Estimates for ideal, clean interfaces

[ML-predicted r²SCAN+rVV10] orthorhombic LaRhO3(100)/cubic CeO2(110): work of separation = 1.99 J/m²
[ML-predicted r²SCAN+rVV10] tetragonal BaNb7O9(001)/tetragonal K2MgH4(001) (remark: this method failed a lab check: work of separation): work of separation = 1.55 J/m²
[ML-predicted r²SCAN+rVV10] zircon-structured ZrSiO4(101) with a Zr(0001) overlayer (remark: this method failed a lab check: a work of adhesion's change between two substrates): work of separation = 2.21 J/m²
[ML-predicted r²SCAN+rVV10] cubic ScAl3(110)/cubic NdB6(111): work of separation = 1.77 J/m²
[ML-predicted r²SCAN+rVV10] Fd-3m ZrMo2(110) on F-43m CdSe(110) (remark: this method failed a lab check: work of separation): work of separation = 2.26 J/m²
[ML-predicted r²SCAN+rVV10] C2/c LuNbO4(010) on Pbcn BiVO4(010): work of separation = 1.62 J/m²
[ML-predicted r²SCAN+rVV10] cubic Sc3InN(110)/hexagonal NbSe2(0001): work of separation = 2.37 J/m²
[ML-predicted r²SCAN+rVV10] orthorhombic CuSe2(001)/hexagonal Hf(10-10): work of separation = 3.91 J/m²
[ML-predicted r²SCAN+rVV10] chalcopyrite MgGeP2(110)/hexagonal LaSeF(10-12): work of separation = 1.02 J/m²
[ML-predicted r²SCAN+rVV10] α-Ga(100)/cubic TiRu(111): work of separation = 4.19 J/m²
[ML-predicted r²SCAN+rVV10] rock salt-structured HfC(001) with an AgMg(110) overlayer (remark: this method has passed no lab check, and failed one on pairs that react): work of separation = 1.69 J/m²
[ML-predicted r²SCAN+rVV10] cubic GeTe(100)/trigonal BaZnO2(01-12): work of separation = 1.14 J/m²